Predictions of a model fitted to DFT for possibly hypothetical materials.

[ML-r²SCAN with HSE06 band edges] LiCuHgHfO4 (C2), O vacancy, in the growth that favours it most (remark: further charges may be stable): ΔH_f (E_F = E_VBM + E_g/2) = 2.59 eV
[ML-r²SCAN+rVV10 with HSE06 band edges] β-ZrNBr, Se_Br defect, in the growth environment that most promotes this defect (remark: further charges may be stable): ΔH_f (E_F = E_VBM + E_g/2) = 0.99 eV
[ML-r²SCAN+rVV10 with HSE06 band edges] Ge2P2S6 (Pc), Cl on S's site, in the growth that favours it most (remark: further charges may be stable): ΔH_f (E_F = E_VBM + E_g/2) = 1.12 eV
[ML-r²SCAN+rVV10 with HSE06 band edges] ordered Hf₀.₇₅Zr₀.₂₅S₂ (R-3m), Nb_Zr defect, in the growth environment that most promotes this defect (remark: further charges may be stable): ΔH_f (E_F = E_VBM + E_g/2) = 0.44 eV
[ML-r²SCAN with HSE06 band edges] ZrC₂O₆ (Fdd2), F_O defect, in the growth environment that most promotes this defect (remark: further charges may be stable): ΔH_f (E_F = E_VBM + E_g/2) = 1.05 eV
[ML-r²SCAN with HSE06 band edges] BeHfO₃ (Pna2₁), Vac_Be defect, in the growth environment that most promotes this defect (remark: further charges may be stable): ΔH_f (E_F = E_VBM + E_g/2) = 0.28 eV
[ML-r²SCAN+rVV10 with HSE06 band edges] Ba2TiS4 (Pnma), N on S's site, in the growth that favours it most (remark: further charges may be stable): ΔH_f (E_F = E_VBM + E_g/2) = 2.28 eV
[ML-r²SCAN with HSE06 band edges] LaCuS2 (P21/c), Ba on La's site, in the growth that favours it most (remark: further charges may be stable): ΔH_f (E_F = E_VBM + E_g/2) = 0.18 eV
[ML-r²SCAN+rVV10 with HSE06 band edges] CdCuAgSiTe₄ (I-4), Cd_Ag defect, in the growth environment that most promotes this defect (remark: further charges may be stable): ΔH_f (E_F = E_VBM + E_g/2) = 0.54 eV
[ML-r²SCAN with HSE06 band edges] MgSr₂N₂ (P2₁/m), Hᵢ defect, in the growth environment that most promotes this defect (remark: further charges may be stable): ΔH_f (E_F = E_VBM + E_g/2) = 0.03 eV
[ML-r²SCAN+rVV10 with HSE06 band edges] AgYBaSe₃ (Cmcm), La_Ba defect, in the growth environment that most promotes this defect (remark: further charges may be stable): ΔH_f (E_F = E_VBM + E_g/2) = 0.64 eV
[ML-r²SCAN with HSE06 band edges] GaInCu₂O₄ (P-3m1), Cl_O defect, in the growth environment that most promotes this defect (remark: further charges may be stable): ΔH_f (E_F = E_VBM + E_g/2) = 2.33 eV
[ML-r²SCAN+rVV10 with HSE06 band edges] GaAgTe₂ (I-42d), Zr_Ga defect, in the growth environment that most promotes this defect (remark: further charges may be stable): ΔH_f (E_F = E_VBM + E_g/2) = 1.57 eV
[ML-r²SCAN with HSE06 band edges] ordered Mg₀.₅Hg₀.₅Te (I-42d), Mgᵢ defect, in the growth environment that most promotes this defect (remark: further charges may be stable): ΔH_f (E_F = E_VBM + E_g/2) = 1.06 eV
[ML-r²SCAN with HSE06 band edges] GaBeBO₄ (I2₁2₁2₁), Hᵢ defect, in the growth environment that most promotes this defect (remark: further charges may be stable): ΔH_f (E_F = E_VBM + E_g/2) = 1.40 eV
[ML-r²SCAN with HSE06 band edges] CdZn4Se5 (R3m), Ti on Cd's site, in the growth that favours it most (remark: further charges may be stable): ΔH_f (E_F = E_VBM + E_g/2) = 0.60 eV
[an ML model of the study of a defect (r²SCAN, against HSE06's band edges)] Cu₂P₇ (C2/m), Hf_P defect (remark: further charges may be stable): ΔE_f of the defect at midgap under optimal growth conditions for its formation = 2.76 eV
[an ML model of the study of a defect (r²SCAN, against HSE06's band edges)] MnNa₂TeO₆ (P-31c), Vac_Mn defect (remark: further charges may be stable): ΔE_f of the defect at midgap under optimal growth conditions for its formation = 6.14 eV
[ML-r²SCAN with HSE06 band edges] ZnMg₅Se₆ (C2/m), Fe_Mg defect, in the growth environment that most promotes this defect (remark: further charges may be stable): ΔH_f (E_F = E_VBM + E_g/2) = 0.42 eV
[ML-r²SCAN with HSE06 band edges] corundum-type In₂S₃, Tm_In defect, in the growth environment that most promotes this defect (remark: further charges may be stable): ΔH_f (E_F = E_VBM + E_g/2) = 0.23 eV
[an ML model of the study of a defect (r²SCAN+rVV10, against HSE06's band edges)] GeAs₂S₅ (P-1), N_S defect (remark: further charges may be stable): ΔE_f of the defect at midgap under optimal growth conditions for its formation = 2.32 eV
[ML-r²SCAN+rVV10 with HSE06 band edges] CuAlSnSe4 (I-4), Ag on Sn's site, in the growth that favours it most (remark: further charges may be stable): ΔH_f (E_F = E_VBM + E_g/2) = 1.62 eV
[an ML model of the study of a defect (r²SCAN, against HSE06's band edges)] Zn2TeS (I-42d), N on Zn's site (remark: further charges may be stable): ΔE_f of the defect at midgap under optimal growth conditions for its formation = 3.69 eV
[an ML model of the study of a defect (r²SCAN, against HSE06's band edges)] TaLaO₄ (P2₁/c), Ni_Ta defect (remark: further charges may be stable): ΔE_f of the defect at midgap under optimal growth conditions for its formation = 1.18 eV